Q: What does ML-r2SCAN give for the point defect Vac_O^{0} in Co2(SO3)3 (P21/c) (O-rich)?
A: The defect formation energy is 3.0 eV.

Task: estimate the ML-HSE06 result for the (101) face of NaCu2PSe4 (I-42m) (from the bulk band edges).
Answer: E_vac − E_VBM 4.7 eV

Q: What does ML-r2SCAN give for the point defect Vac_Pt^{0} in Ti2Ga4Ge12Pd15Pt30 (P3m1) (Pt-rich)?
A: The defect formation energy is 0.3 eV.

Q: What does ML-r2SCAN give for Ge(111) covered by La4Rh3?
A: The specific interface energy γ_i is -0.7 J/m^2.

Task: estimate the ML-r2SCAN result for Sr5ZnNb36O96 (Pm).
Answer: compression modulus 122 GPa

Task: estimate the ML-HSE06 + SOC result for the junction between AlAs1−xSbx (x = 0.4375) and Al0.75Ga0.25As0.375Sb0.625 grown on In0.9375Ga0.0625P(001) (remark: this method failed a lab check).
Answer: valence band offset (first layer relative to the second layer) -0.3 eV

Task: estimate the ML-r2SCAN result for Mo3Re2Tc3 (R32).
Answer: estimated energy gap 0.0 eV

Task: estimate the ML-r2SCAN with HSE06 band edges result for the point defect Vac_O in PmNbO4 (C2/c) (remark: further charges may be stable; 4f levels left out).
Answer: transition level ε(0/-) measured from the VBM 4.7 eV